Compound; Space group; Method; Vibrational free energy F_vib at T = 200 K [meV atom⁻¹]
SrCoPt3O8; Cmc21; ML-r²SCAN+U; 60.5
Ca9Nb4Pb2O21; Pnn2; ML-r2SCAN; 46.2
La2TeF4; R-3m; ML-r2SCAN; 15.1
Li3Fe4As3P; Imma; ML-r2SCAN; 24.3
KCuSe; P63/mmc; ML-r2SCAN; -6.9
ScAl2MoO6; R-3m; ML-r²SCAN+U; 74.3
ScPd2Al; Fm-3m; ML-r2SCAN; 2.5
RbHoZnTe3; Cmcm; ML-r²SCAN+rVV10; -22.7
KPaOS2; P21/m; ML-r²SCAN+rVV10; 14.6
Ca2CrNbO6; P21/c; ML-r²SCAN+U; 58.2
H12Br2N3Cl; P3; ML-r²SCAN+rVV10; 201.0
Sr2Al17Zn14Cu5; R-3m; ML-r2SCAN; 12.4
EuAg2F7; C2/c; ML-r2SCAN; 20.5
Mn2Fe2CoAg4F19; P-1; ML-r²SCAN+U; 26.7
Ni2In2O5; P1; ML-r2SCAN; 50.3
Ba2Mg(BO3)2; R-3m; ML-r2SCAN; 73.5